crystal	space group	method	predicted band gap [eV]
Mg4Pt5Ir	P4/mmm	ML-r²SCAN	0.00